Neural-network predictions for materials that may not exist (not first-principles results):

With ML-r2SCAN+U, we obtain for MgZn4Co6O16 in #8 (300 K) an isotopically pure lattice thermal conductivity of 16.0 W/(m K).

Calculations on SmZrZnRhN4O2 in #15 (300 K) with ML-r2SCAN+U yield an isotopically pure lattice thermal conductivity of 3.7 W/(m K).

Calculations on LiYGeO4 in #14 with ML-r2SCAN yield a mean lattice thermal conductivity with one isotope of each element at 300 K by the Boltzmann equation in r2SCAN of 6.2 W/(m K).

With ML-r2SCAN, we obtain for Gd2MgSiO6 in #14 a mean lattice thermal conductivity with one isotope of each element at 300 K by the Boltzmann equation in r2SCAN of 6.9 W/(m K).

With ML-r2SCAN, we obtain for LiB6Sb in #38 (300 K) an isotopically pure lattice thermal conductivity of 31.8 W/(m K).

Calculations on SrMn(CO3)2 in Cmm2 (at 300 K) with ML-r2SCAN+U yield an isotopically pure lattice thermal conductivity of 1.94 W/(m K).

Calculations on CsLiS in #129 (300 K) with ML-r2SCAN yield an isotopically pure lattice thermal conductivity of 1.81 W/(m K).

With ML-r2SCAN, we obtain for LaSc3Se6 in #11 a mean lattice thermal conductivity with one isotope of each element at 300 K by the Boltzmann equation in r2SCAN of 2.15 W/(m K).